Neural-network predictions (not simulated directly).

Calculations on the lutetium niobium oxide LuNbO4 (C2/c) with ML-PBEsol yield an ionic part of the relative permittivity of 15.5.

With ML-r2SCAN, we obtain for the sodium cobalt sulfide Na6CoS4 (P63mc) a ΔE to next VB (same spin) of 0.003 eV.

With ML-r2SCAN, we obtain for AgSbTiS4 (Amm2) a vibrational Helmholtz free energy at 200 K of 9.9 meV/atom.

Calculations on S on O's site in Ca2SnO4 (Pbam) (in the growth that favours it most) with ML-r2SCAN with HSE06 band edges (remark: further charges may be stable) yield a defect formation energy of the +2 charge state for EF at the valence band edge of -0.03 eV.